Estimates, from a fitted model

# ML-estimated band gap [eV]; ML-estimated thermal conductivity λ [W/(m K)]; ML-estimated incompressibility [GPa]
Cd2N3I | 2.6 2.19 49.3
copper tin fluoride (CuSnF4) | 3.1 0.99 33.5
MnSr(GeN2)2 | 2.3 5.8 127
As2Rh0.85W0.15 | 0.67 8.1 163
NaCoAsS4 | 1.7 1.75 24.6
Bi1.1As0.9Se2.73S0.27 | 0.9 0.51 34.8
potassium calcium arsenide (KCaAs) | 1.3 2.29 28.7
lanthanum yttrium hydride (La0.81Y0.19H3) | 2.1 3.34 68
Rb2TeBr5.64Cl0.36 | 2.0 0.415 15.1
magnesium barium telluride (MgBa7Te8) | 2.9 1.62 32.9
Ga1.66Sb0.34Te0.15 | 0.74 7.4 49.3
Cd3AsSe4Br | 2.2 0.62 30.9
rubidium aluminum germanide (RbAlGe) | 0.69 3.28 29.7
CeS0.9Se0.1F (P4/nmm, No. 129) | 2.0 2.15 94
Tl0.8Na1.2GeSe3 | 2.0 0.494 21.8
As3CsO12Te2 | 4.0 1.62 41.0